Neural-network predictions (not simulated directly)

We ran ML-r2SCAN meta-GGA on Hf3Mg on amorphous HfO2 with 4.5 O/nm² between them (remark: a learned potential made the glass) and found that its unrelaxed work of adhesion is 3.41 J m⁻².
We ran ML-r2SCAN meta-GGA on Zr3Mg on amorphous HfSiO4 with 7 O/nm² between them (remark: a learned potential made the glass) and found that its unrelaxed work of adhesion is 2.05 J m⁻².
We ran ML-r2SCAN meta-GGA on crystalline HfTaC2 on amorphous ZrO2 (remark: a learned potential made the glass) and found that its unrelaxed work of adhesion is 2.17 J m⁻².
When Fe3Ir on amorphous Al2O3 is calculated with ML-r2SCAN meta-GGA (remark: a learned potential made the glass), the unrelaxed work of adhesion is 1.97 J m⁻².